Calculated results with some random noise added

Calculations on a complex of aluminum at a boron site and magnesium on the boron site in bulk hexagonal BN with approximate HSE06 (remark: Al_B–Mg_B(-1) is lower with its parts further apart) yield a binding energy of the -1 complex of 0.41 eV. Calculations on the Re_W-H_i pair in bulk 2H-WS2 with approximate HSE06 (remark: the donor level of Re_W is probably too deep) yield a binding energy associated with Re_W(+1) + H_i(+1) → Re_W–H_i(+2) of -0.49 eV. With approximate HSE06, we obtain for a nearest-neighbor pair of Sn on the Si site and an In atom occupying a Si site in silicon a binding energy at E_F = the valence band's top of 0.25 eV. Calculations on the Cl_Se-V_Zn pair in cubic ZnSe with approximate HSE06 (remark: the host may rearrange around Cl_Se–v_Zn(+1)) yield an energy gain upon Cl_Se(+1) + v_Zn(0) → Cl_Se–v_Zn(+1) of 0.44 eV. With approximate HSE06, we obtain for one Cd atom in place of a host Ga atom directly beside S substituting for N in wurtzite GaN (P63mc) a binding energy (positive if they attract) (Cd_Ga(-1) + S_N(+1) → Cd_Ga–S_N(0)) of 0.55 eV. Calculations on N occupying one O site with Y occupying one Hf site as its nearest neighbour in monoclinic HfO2 (P21/c) with approximate HSE06 yield a pair binding energy (N_O(-1) + Y_Hf(-1) → N_O–Y_Hf(-2)) of -0.52 eV. With approximate HSE06, we obtain for nitrogen in place of one oxygen atom next to a Cu_i interstitial in α-quartz SiO2 a fixed-charge binding energy (q = +1) of 1.72 eV. Calculations on the B_Si-C_Si complex in beta-Si3N4 (P63/m) with approximate HSE06 yield a binding energy (positive if they attract) (B_Si(-1) + C_Si(0) → B_Si–C_Si(-1)) of 0.16 eV. Calculations on the As_Si-S_C pair in 4H-SiC with approximate HSE06 yield a binding energy (positive if they attract) (As_Si(+1) + S_C(+1) → As_Si–S_C(+2)) of -0.17 eV. Calculations on a nearest-neighbor pair of Li at a Be site and B at a Be site in wurtzite BeO (P63mc) with approximate HSE06 yield a charge-neutral pair binding energy of 8.13 eV. With approximate HSE06, we obtain for a single Na atom replacing Ca paired with La at a site normally held by Ca at nearest-neighbour distance in CaF2 (Fm-3m) a binding energy (Fermi level at the host's own trapped hole's level) of -0.22 eV. With approximate HSE06, we obtain for fluorine in place of one oxygen atom next to a vacancy on the oxygen site in α-Al2O3 a binding energy of the +1 complex of -0.27 eV. With approximate HSE06, we obtain for the Cd_Ga-H_i pair in zinc-blende GaP (F-43m) a binding energy (positive if they attract) (Cd_Ga(-1) + H_i(+1) → Cd_Ga–H_i(0)) of 0.39 eV. Calculations on a complex of a carbon atom occupying an oxygen site and strontium in place of one zirconium atom in baddeleyite (ZrO2) with approximate HSE06 yield a defect-pair binding energy for C_O(0) + Sr_Zr(-2) → C_O–Sr_Zr(-2) of 0.67 eV. Calculations on a nearest-neighbor pair of magnesium on the gallium site and aluminum in place of one gallium atom in β-Ga2O3 with approximate HSE06 yield a complex binding energy, Al_Ga(0) + Mg_Ga(0) → Al_Ga–Mg_Ga(0) of 0.27 eV. Calculations on the first-neighbour pair formed by an interstitial H atom and the Si-on-In substitution in zinc-blende InP with approximate HSE06 yield a binding energy (positive if they attract) (Si_In(+1) + H_i(-1) → Si_In–H_i(0)) of 1.14 eV.